Neural-network predictions for real and hypothetical materials (not simulated directly):

ML-r2SCAN+rVV10 run on a-HfH (atomic ratio Hf:H = 80:20, density 1.728 g/cm³) (remark: a learned potential made the glass) finished: Young's modulus = 86 GPa
ML-HSE06 with spin–orbit coupling run on Cd₀.₆₂₅Mg₀.₃₇₅S₀.₅₆₂₅Te₀.₄₃₇₅/CdₓMg₁₋ₓS (x = 0.3125) interface grown on InP₀.₈₇₅Sb₀.₁₂₅(001) (remark: this method failed a lab check) finished: electron barrier from the first layer into the second = 0.25 eV